According to ML-r²SCAN+rVV10, orthorhombic SrRuO3 (100) on top of chalcopyrite MgGeP2 (001) (remark: this method failed a lab check) has an interface separation energy of 2.16 J/m^2. According to ML-r²SCAN+rVV10, orthorhombic ThS2 (100) on top of rhombohedral Ag3AsSe3 (11-20) (remark: this method failed a lab check) has an interface separation energy of 0.59 J/m^2. At the ML-r²SCAN+rVV10 level, fcc Rh (111) on top of anti-Ruddlesden-Popper Ca4P2O (110) (remark: this method failed a lab check) shows an interface separation energy of 1.65 J/m^2. According to ML-r²SCAN+rVV10, hexagonal Ta2AlC (0001) on top of TiO2 (101) (I41/amd) (remark: this method failed a lab check) has an interface separation energy of 2.51 J/m^2. According to ML-r²SCAN+rVV10, cubic Fe (110) on top of C15 NdMg2 (110) (remark: this method failed a lab check) has an interface separation energy of 2.79 J/m^2. At the ML-r²SCAN+rVV10 level, tetragonal MgF2 (100) on top of tetragonal Cu2ZnGeSe4 (001) (remark: this method failed a lab check) shows an interface separation energy of 0.21 J/m^2. According to ML-r²SCAN+rVV10, Fd-3m LiZn(100) on Fm-3m CdO(100) (remark: this method failed a lab check) has an interface separation energy of 1.67 J/m^2. At the ML-r²SCAN+rVV10 level, tetragonal CdSiAs2 (101) on top of cubic InSb (110) (remark: this method failed a lab check) shows an interface separation energy of 0.60 J/m^2.